Estimates from a network trained on simulations:

Crystal, Symmetry, Functional, θ_Debye [K]
rhombohedral Dy4Ta4Re2B13C3, R-3m, ML-r²SCAN, 603
tetragonal Rh6PbSb, I4/mmm, ML-r²SCAN, 328
orthorhombic BaAg2In5, Immm, ML-r²SCAN, 198
cubic Ta2Au, Fm-3, ML-r²SCAN, 282